Values estimated by a neural network for possibly hypothetical materials:

Ga₂Ge₂O₇ (#14) by ML-r2SCAN -> ε_elec from r2SCAN 3.4
MnLaBrO₆ (#149) by ML-HSE06 -> ion-clamped dielectric constant 4.3